| Crystal | Symmetry | Case | Functional | Migration barrier [eV] |
|---|---|---|---|---|
| Ti6PoTe2Se3 | I-4 | Te migration by the vacancy mechanism, path: the easiest | ML-r2SCAN on a learned potential's paths | 1.9 |
| lithium aluminum disulfide (LiAlS2) | I-42d, #122 | vacancy-mediated lithium self-diffusion, ion charge: 1, path: the easiest | ML-r2SCAN on a learned potential's paths | 0.6 |
| ScAl3P4 | P-43m | Al migration by the vacancy mechanism, charge: 3, path: the easiest | ML-r2SCAN on a learned potential's paths | 1.4 |
| lead selenide (PbSe) | Fm-3m, #225 | vacancy-mediated selenium self-diffusion, ion charge: -2, path: the easiest | ML-r2SCAN+rVV10 on a learned potential's paths | 1.6 |
| Sr3Ga2 intermetallic | R-3, #148 | diffusion of interstitial strontium, path: the easiest | ML-r2SCAN on a learned potential's paths | 0.2 |
| strontium gallium niobium oxide Sr2GaNbO6 | Fm-3m, #225 | vacancy-mediated strontium self-diffusion, ion charge: 2, path: the easiest | ML-HSE06 on a learned potential's paths | 3.8 |
| magnesium zinc scandium nitride MgZnScN | P4/nmm, #129 | diffusion of interstitial magnesium, path: the easiest | ML-r2SCAN on a learned potential's paths | 0.2 |
| lanthanum sulfide (La2S3) | P-42_1c, #114 | vacancy-mediated lanthanum self-diffusion, ion charge: 3, path: the easiest | ML-HSE06 on a learned potential's paths | 1.4 |
| Sn3Tl4GeAs8O24 | P-1, #2 | vacancy-mediated thallium self-diffusion, ion charge: 2, path: the easiest | ML-r2SCAN on a learned potential's paths | 0.8 |
| sodium strontium bismuth selenide NaSrBiSe3 | C2/m, #12 | diffusion of interstitial selenium, path: the easiest | ML-HSE06 on a learned potential's paths | 0.4 |
| Bi2SrSiO6 | C222_1, #20 | vacancy-mediated oxygen self-diffusion, ion charge: -2, path: the easiest | ML-r2SCAN on a learned potential's paths | 0.4 |
| LiCd6In3Ag2S12 | Pmc21 | Ag migration by the vacancy mechanism, charge: 1, path: the easiest | ML-r2SCAN on a learned potential's paths | 1.2 |
| Hg3N5O6 | Cmc2_1, #36 | vacancy-mediated mercury self-diffusion, ion charge: 1, path: the easiest | ML-HSE06 on a learned potential's paths | 0.6 |
| In8Sb7P | F-43m, #216 | vacancy-mediated indium self-diffusion, ion charge: 3, path: the easiest | ML-r2SCAN+rVV10 on a learned potential's paths | 1.5 |
| Ge4Te3S | R3m, #160 | vacancy-mediated germanium self-diffusion, ion charge: 1, path: the easiest | ML-r2SCAN+rVV10 on a learned potential's paths | 1.1 |
| magnesium metasilicate (MgSiO3) | C2/c, #15 | vacancy-mediated magnesium self-diffusion, ion charge: 2, path: the easiest | ML-r2SCAN on a learned potential's paths | 1.4 |
| scandium sulfide ScS3 | Cmcm, #63 | vacancy-mediated scandium self-diffusion, path: the easiest | ML-r2SCAN+rVV10 on a learned potential's paths | 1.5 |
| Cu3Ge5P6 | I-43m, #217 | vacancy-mediated copper self-diffusion, ion charge: 2, path: the easiest | ML-HSE06 on a learned potential's paths | 0.8 |
| Li2KSiF8 | P-1, #2 | diffusion of interstitial fluorine, ion charge: -1, path: the easiest | ML-r2SCAN on a learned potential's paths | 0.4 |
| RaZnOS | Cmcm | O migration by the vacancy mechanism, charge: -2, path: the easiest | ML-HSE06 on a learned potential's paths | 0.8 |
| Ca3GeS | Pm-3m, #221 | diffusion of interstitial sulfur, ion charge: -2, path: the easiest | ML-r2SCAN on a learned potential's paths | 0.6 |
| Be6BPO4N4 | P-42m, #111 | vacancy-mediated phosphorus self-diffusion, ion charge: 2, path: the easiest | ML-r2SCAN on a learned potential's paths | 3.8 |
| manganese cobalt nitride Mn3CoN | Pm-3m, #221 | vacancy-mediated manganese self-diffusion, path: the easiest | ML-r2SCAN on a learned potential's paths | 1.0 |
| Cd8Se7S | F-43m, #216 | diffusion of interstitial cadmium, ion charge: 2, path: the easiest | ML-HSE06 on a learned potential's paths | 0.6 |
| CeAg2In intermetallic | Fm-3m, #225 | vacancy-mediated cerium self-diffusion, path: the easiest | ML-r2SCAN on a learned potential's paths | 1.1 |
| Al8As7P | F-43m, #216 | diffusion of interstitial aluminum, ion charge: 3, path: the easiest | ML-HSE06 on a learned potential's paths | 1.3 |
| barium chromium telluride BaCr2Te4 | Pmmn, #59 | diffusion of interstitial barium, ion charge: 2, path: the easiest | ML-HSE06 on a learned potential's paths | 0.9 |
| bismuth sulfide (Bi2S3) | R-3m, #166 | vacancy-mediated bismuth self-diffusion, ion charge: 3, path: the easiest | ML-HSE06 on a learned potential's paths | 1.2 |
| magnesium zinc antimonide MgZnSb4 | F222, #22 | vacancy-mediated zinc self-diffusion, ion charge: 2, path: the easiest | ML-r2SCAN on a learned potential's paths | 1.1 |
| melilite-type V2ZnNa2O7 | - | vacancy-mediated vanadium self-diffusion, ion charge: 3, path: the easiest | ML-HSE06 on a learned potential's paths | 1.6 |
| Au10GaIn2Ti2Ba | P4/mmm, #123 | diffusion of interstitial titanium, path: the easiest | ML-r2SCAN on a learned potential's paths | 0.9 |
| Y3Si5ON9 | Pbcm | O migration by the interstitial mechanism, path: the easiest | ML-HSE06 on a learned potential's paths | 1.1 |